Compound	Symmetry	Case	Functional	Result
PdSnTe4	P2/m, #10	-	ML-r2SCAN+rVV10	interband ε2 (1 eV) 57
TiCu4	Pnma, #62	-	ML-r2SCAN	interband ε2 (2 eV) 21.1
Fe15O16	P1, #1	at 300 kelvin	ML-r2SCAN+U	tunnelling percent of conductivity 15.6
Sc5Mn4Ru	P4/mmm, #123	-	ML-r2SCAN	elastic constant (C66) 43.6 GPa